Estimates for ideal, clean interfaces

Fm-3m Al(111) on P63/mmc Mg(10-11) by ML-predicted r2SCAN+rVV10 -> interfacial work of separation 1.51 J m⁻²
Pm-3n Mo3Si(100) on Pnma BaBr2(100) by ML-predicted r2SCAN+rVV10 (remark: this method failed a lab check: work of separation) -> interfacial work of separation 0.9 J m⁻²
LiTaO3(11−20)–Pt3Sn(111) interface by ML-predicted r2SCAN+rVV10 (remark: this method failed a lab check: a work of adhesion's change between two substrates) -> interfacial work of separation 1.1 J m⁻²
R-3m NaScO2(10-14) on Fm-3m MgO(100) by ML-predicted r2SCAN+rVV10 -> interfacial work of separation 0.67 J m⁻²
TaIr3(100)/Sb2Se3(100) by ML-predicted r2SCAN+rVV10 (remark: this method failed a lab check: work of separation) -> interfacial work of separation 2.87 J m⁻²
ZnSe(110)/Gd3BiO3(100) by ML-predicted r2SCAN+rVV10 -> interfacial work of separation 1.01 J m⁻²
TiCoSb(110)/InGaO3(11-20) by ML-predicted r2SCAN+rVV10 -> interfacial work of separation 2.28 J m⁻²
Pm-3m Sc3InN(100) on I-42m Cu2CdSiTe4(001) by ML-predicted r2SCAN+rVV10 (remark: this method failed a lab check: work of separation) -> interfacial work of separation 2.41 J m⁻²
NbRu(110)/Ba2PbO4(001) by ML-predicted r2SCAN+rVV10 (remark: this method failed a lab check: work of separation) -> interfacial work of separation 3.3 J m⁻²
Nb(110)/Sb2Se3(100) by ML-predicted r2SCAN+rVV10 (remark: this method failed a lab check: work of separation) -> interfacial work of separation 2.73 J m⁻²
Pbcm TlF(100) on Cmc21 ZrGeTe4(010) by ML-predicted r2SCAN+rVV10 -> interfacial work of separation 0.22 J m⁻²
LiZnN(110)/Zn2SnO4(010) [spinel (110)] by ML-predicted r2SCAN+rVV10 -> interfacial work of separation 2.42 J m⁻²
SrPd5(10-10)/PtS(101) by ML-predicted r2SCAN+rVV10 (remark: this method failed a lab check: work of separation) -> interfacial work of separation 2.03 J m⁻²
ScPd3(111)/TiSe2(0001) by ML-predicted r2SCAN+rVV10 -> interfacial work of separation 1.55 J m⁻²
LaSn3(110)/CuInSe2(110) by ML-predicted r2SCAN+rVV10 (remark: this method failed a lab check: work of separation) -> interfacial work of separation 1 J m⁻²
TaSi2(0001)/cubic GeTe(110) by ML-predicted r2SCAN+rVV10 (remark: this method failed a lab check: work of separation) -> interfacial work of separation 1.67 J m⁻²